# ML estimates for materials that may not exist (not simulated directly)

Formula; Space group; Method; Interband imaginary permittivity ε″ at 0.5 eV
SrRhZn; Pnma; ML-r2SCAN meta-GGA; 37.3
Mg4PdIn; Immm; ML-r2SCAN meta-GGA; 89
Zr4Fe2O; Fd-3m; ML-r2SCAN meta-GGA; 67
Y2PdZn3; Pmm2; ML-r2SCAN meta-GGA; 88
Mg2Au4AlSn; R-3m; ML-r2SCAN meta-GGA; 92
La2Cu4Ga3Mg; P-4m2; ML-r2SCAN meta-GGA; 91
LaAlGe; Cc; ML-r2SCAN meta-GGA; 59
CoPd2Al3; P4/mmm; ML-r2SCAN meta-GGA; 42.4
Mn4Pd2PtRh; Cmmm; ML-r2SCAN meta-GGA; 26.0
Ti2PdP2; P6_3/mmc; ML-r2SCAN meta-GGA; 60
Ca4Zn; P-421c; ML-r2SCAN meta-GGA; 84
V11La4B20; Immm; ML-r2SCAN meta-GGA; 58
Sc4GeAs2S; P2/m; ML-r2SCAN meta-GGA; 13.7
Hf2Ti9Pt; P4/mmm; ML-r2SCAN meta-GGA; 91
RhAg3Zn12; P4/mmm; ML-r2SCAN meta-GGA; 91
Sr7Zn2Pd4Au2; P3m1; ML-r2SCAN meta-GGA; 66